Estimates for ideal, clean interfaces

When orthorhombic TaB(111) deposited on W(100) (Im-3m) is calculated with surrogate r2SCAN+rVV10, the work of separation is 5.8 J m-2.
We ran surrogate r2SCAN+rVV10 on cubic TiRu(100) deposited on cubic Ca(100) and found that its work of separation is 2.5 J m-2.
We ran surrogate r2SCAN+rVV10 on hexagonal YSi2(10-11) deposited on cubic CuBr(111)A (remark: this method failed a lab check: work of separation) and found that its work of separation is 0.9 J m-2.
We ran surrogate r2SCAN+rVV10 on CuZn(110) on ZrSi(210) (FeB structure) (remark: this method has passed no lab check, and failed one on pairs that react) and found that its work of separation is 2.6 J m-2.
We ran surrogate r2SCAN+rVV10 on monoclinic TaSe3(001) deposited on cubic TiCoSb(110) (remark: this method failed a lab check: work of separation) and found that its work of separation is 1.4 J m-2.
We ran surrogate r2SCAN+rVV10 on Fm-3m NdSe(100) on Cmcm ScGe(111) and found that its work of separation is 1.3 J m-2.
When orthorhombic FeP2(101) deposited on cubic AlP(100) is calculated with surrogate r2SCAN+rVV10, the work of separation is 2 J m-2.
We ran surrogate r2SCAN+rVV10 on hexagonal AlTi4N3(0001) deposited on orthorhombic Ti2Se(010) and found that its work of separation is 3.6 J m-2.
When SnSe(010) (Cmcm) deposited on tetragonal PbTiO3(210) is calculated with surrogate r2SCAN+rVV10, the work of separation is 0.6 J m-2.
When hexagonal Ti2GaC(0001) deposited on trigonal Mg3Sb2(10-11) is calculated with surrogate r2SCAN+rVV10 (remark: this method failed a lab check: work of separation), the work of separation is 2.5 J m-2.
When I4/mmm NbGa3(101) on F-43m CdSe(110) is calculated with surrogate r2SCAN+rVV10 (remark: this method failed a lab check: work of separation), the work of separation is 1.3 J m-2.
We ran surrogate r2SCAN+rVV10 on cubic LaCd(111) deposited on hexagonal Ti3AlC2(0001) and found that its work of separation is 2.6 J m-2.